Estimates, from a fitted model

ML-estimated modulus of elasticity [GPa]:
I-43d Tb3P4Au3 = 126
SmAs2C2 = 77
Ga<sub>2</sub>InMn = 99
V<sub>0.95</sub>Cr<sub>0.05</sub>C = 444
Hf<sub>0.7</sub>Nb<sub>0.3</sub>B<sub>2</sub> = 556
NbCuTaZrLuC<sub>5</sub> = 310
Hf2SnB = 186
HfVTiMnTaC5 = 417
cubic NbHCN (Fm-3m, cubic) = 255
Nd<sub>3</sub>C<sub>2</sub>N<sub>4</sub> = 112
Ca<sub>9.14</sub>Co<sub>3.86</sub> = 28.8
Gd<sub>6</sub>CaTe<sub>4</sub>O<sub>21</sub> = 150
TaLuTiNbC5W = 447
Al<sub>2</sub>Cr = 161
Pb<sub>4</sub>Cu<sub>3</sub> = 55
Ir<sub>2</sub>C = 326
Ti<sub>0.54</sub>Ta<sub>0.198</sub>Nb<sub>0.022</sub>V<sub>0.24</sub>C = 481
Ni17Si31 = 147
Zr<sub>0.91</sub>Nb<sub>0.09</sub>C = 411
CuGaSeO = 77
Co<sub>0.73</sub>Pd<sub>0.27</sub> = 195
Ag2Se3Ir3O16 = 73
La0.98V0.95Fe0.05O3 = 193
Ga<sub>66</sub>Y = 82